CsRbSnTe3 in P2/m by ML-hybrid DFT (HSE06) -> predicted energy band gap 1.45 eV
orthorhombic Hf₉Ti₉Pt₂O₄₀ in Cmmm by ML-hybrid DFT (HSE06) -> predicted energy band gap 3.11 eV
monoclinic AlInS₂ in P2₁/c by ML-hybrid DFT (HSE06) -> predicted energy band gap 1.77 eV
monoclinic MgGe₃TeRh₃Se₃ in P2₁ by ML-G0W0 with spin-orbit coupling -> predicted energy band gap 0.69 eV
monoclinic BiAlSiO₅ in P2₁/c by ML-hybrid DFT (HSE06) -> predicted energy band gap 5.07 eV
monoclinic C₁₀H₁₈FPO₃ in P2₁ by ML-hybrid DFT (HSE06) -> predicted energy band gap 6.34 eV
trigonal Ag₂B₂TeS₃ in P321 by ML-HSE06+D3 -> predicted energy band gap 2.19 eV
tetragonal RaZnAm₂S₅ in I4/mcm by ML-hybrid DFT (HSE06) -> predicted energy band gap 1.05 eV
monoclinic Cs₂Te₂C₁₂O₁₂·2H₂O in P2₁/c by ML-hybrid DFT (HSE06) -> predicted energy band gap 2.52 eV
tetragonal Ba₂LaO₃F in P4/nmm by ML-hybrid DFT (HSE06) -> predicted energy band gap 4.37 eV
C18H14Cl2N2Pd in C2/c by ML-hybrid DFT (HSE06) -> predicted energy band gap 3.28 eV
rhombohedral Cu₅AlO₄ in R3̄m by ML-DD-RSH-CAM -> predicted energy band gap 2.26 eV
monoclinic AcAgTeS in P2₁/c by ML-hybrid DFT (HSE06) -> predicted energy band gap 1.60 eV
orthorhombic Sc₆Cu₅Ge in Immm by ML-hybrid DFT (HSE06) -> predicted energy band gap 0.00 eV
monoclinic K₂Si₂O₅ in C2/c by ML-hybrid DFT (HSE06) -> predicted energy band gap 6.13 eV
triclinic BaLaSe₂O₉ in P1̄ by an ML model of an optimally tuned hybrid with spin-orbit coupling -> predicted energy band gap 5.90 eV
Ba4As2Se in Pbam by an ML model of an optimally tuned hybrid with spin-orbit coupling -> predicted energy band gap 1.44 eV
triclinic CsK₂LiMg₃Sn₆Br₂₂ in P1̄ by ML-hybrid DFT (HSE06) -> predicted energy band gap 3.21 eV
monoclinic HgSrLu₄O₈ in C2 by ML-hybrid DFT (HSE06) -> predicted energy band gap 3.46 eV
Ce4Ni4Se3S9 in Pnma by ML-hybrid DFT (HSE06) -> predicted energy band gap 0.87 eV
Rb2CuBrCl3 in Aea2 by ML-hybrid DFT (HSE06) -> predicted energy band gap 2.48 eV
monoclinic Ga₈O₅(FeO₄)(FeO₃)₃ in Cm by ML-hybrid DFT (HSE06) -> predicted energy band gap 3.73 eV
trigonal TaZr₃S₆ in P3̄1c by ML-hybrid DFT (HSE06) -> predicted energy band gap 0.00 eV
rhombohedral K₇BaGd₂B₁₅O₃₀ in R32 by ML-hybrid DFT (HSE06) -> predicted energy band gap 6.01 eV